Machine-learning estimates, not calculations

[estimated r2SCAN+rVV10] P6/mmm LaZn5(10-10) on P4/mmm MnPt(110): work of separation (WoS) = 3.15 J m⁻²
[estimated r2SCAN+rVV10] P63/mmc Tl(10-11) on I41/amd Sn(101): work of separation (WoS) = 0.95 J m⁻²
[estimated r2SCAN+rVV10] P4/nmm BaHBr(001) deposited on Fm3̄m SrTe(100): work of separation (WoS) = 0.64 J m⁻²
[estimated r2SCAN+rVV10] Fdd2 Y₃Ge₅(001) deposited on Im3̄m Ir₃Ge₇(100): work of separation (WoS) = 1.95 J m⁻²
[estimated r2SCAN+rVV10] P6̄m2 MoP(0001) deposited on Im3̄m Mo(111): work of separation (WoS) = 4.89 J m⁻²
[estimated r2SCAN+rVV10] R3̄m Pt₂Te₃(0001) deposited on P6₃/mmc Re(101̄0): work of separation (WoS) = 1.96 J m⁻²
[estimated r2SCAN+rVV10] Pm3̄m Cu₃Au(100) deposited on Pnma CuSbS₂(001) (remark: this method failed a lab check: work of separation): work of separation (WoS) = 1.45 J m⁻²
[estimated r2SCAN+rVV10] P2/c MgWO₄(110) deposited on Fm3̄m ZrO₂(110): work of separation (WoS) = 2.54 J m⁻²
[estimated r2SCAN+rVV10] Pnma ZrPtGe(101) deposited on P4/mmm SrNb₄O₆(001): work of separation (WoS) = 1.54 J m⁻²
[estimated r2SCAN+rVV10] R3c BiAlO3(11-20) on Pm-3m SrTiO3(110): work of separation (WoS) = 2.99 J m⁻²
[estimated r2SCAN+rVV10] Pb(111)/MgSiN₂(100) interface (remark: this method failed its lab check): interfacial cleavage energy = 0.97 J m⁻²
[estimated r2SCAN+rVV10] Fd3̄m LaPt₂(111) deposited on F4̄3m ZnS(110) (remark: this method failed a lab check: work of separation): work of separation (WoS) = 1.59 J m⁻²